Learned estimates of DFT results for known or invented materials (not simulated directly)

Calculations on monoclinic B4TeO8 (#15) with ML-r2SCAN yield a strongest infrared line wavenumber of 955 cm^-1.
Calculations on CsTi2SbO6 (P-3) with ML-r2SCAN yield a strongest infrared line wavenumber of 552 cm^-1.
With ML-r2SCAN, we obtain for cubic Al2Cd2S5 (#216) a strongest infrared line wavenumber of 383 cm^-1.
Calculations on monoclinic Ba2Mg(PO4)2 (#12) with ML-r2SCAN yield a strongest infrared line wavenumber of 1004 cm^-1.